Estimates, from a fitted model

compound | ML-estimated heat of formation [eV/at.]
CaSc0.05Ti0.95N2 = -1.59
Ag3SbSe4 (No. 121) = -0.15
FeHF = -1.31
Sr3Se4 = -1.93
ZnTeO4 = -1.38
TbH3 = -0.63
Sc4Ti3O12 = -3.61
NdMo2 (No. 227) = 0.09